Estimated by a model fitted to DFT

monoclinic HfO2, sodium substituting for hafnium paired with niobium on the hafnium site by ML-estimated HSE06 (remark: shallow levels aren't counted) → transition level above valence band (-3/-4) 5.31 eV
4H-SiC, Sb at a site normally held by C adjacent to one Bi atom in place of a host C atom by ML-estimated HSE06 (remark: shallow levels aren't counted) → thermodynamic +3/+2 level above the valence band 0.02 eV
SiGe, ordered as zinc blende (the real alloy is random), Be interstitial with one Sc atom in place of a host Ge atom as its nearest neighbour by surrogate HSE06 (remark: shallow levels aren't counted) → thermodynamic +1/-1 level above the valence band 0.75 eV
wurtzite GaN in P63mc, C at a N site paired with Si substituting for N by ML-HSE06 (remark: shallow levels aren't counted) → transition level above valence band (+2/0) 0.96 eV